Estimates from a network trained on simulations for known or invented materials (not calculations):

triclinic Au3HCr2O8 (P-1) by ML-r2SCAN → G 21 GPa
Sr2AgTaO6 (Fm-3m) by ML-r2SCAN → G 62 GPa
cubic Ni6VO8 (Fm-3m) by ML-r2SCAN+U → G 89 GPa
triclinic GdIn31O48 (P1) by ML-r2SCAN → G 61 GPa
Al7Ga8Cu8GeTe8 (Amm2) by ML-r2SCAN → G 30 GPa
tetragonal GaGeRuO6 (P42nm) by ML-r2SCAN → G 113 GPa
Ba2PbUO6 (P21/c) by ML-r2SCAN → G 35 GPa
monoclinic Sr4Co2P2Pt16Rh7 (Cc) by ML-r2SCAN → G 65 GPa
tetragonal Ca4NpN5 (I4/m) by ML-r2SCAN → G 71 GPa
Fe3O2F6 (Pc) by ML-r2SCAN+U → G 41 GPa
monoclinic Fe8Y2PtO10 (C2/m) by ML-r2SCAN → G 43 GPa
orthorhombic NbIrCo (Cmcm) by ML-r2SCAN → G 98 GPa
La7Cd6CoGe2Ir3 (P4mm) by ML-r2SCAN → G 28 GPa
monoclinic Y2Sc4SbRu2Rh7 (C2/m) by ML-r2SCAN → G 60 GPa
trigonal Co3Ni4B3 (P-3m1) by ML-r2SCAN → G 85 GPa
tetragonal CaPdPt3B (I4/mmm) by ML-r2SCAN → G 59 GPa